Properties predicted by machine learning for known or invented materials (not first-principles results):

We ran ML-r2SCAN+U on Ba2CoNbO6 (space group Fm-3m) (at 300 K) and found that its isotope-pure lattice thermal conductivity (LTC) is 10.7 W/m-K.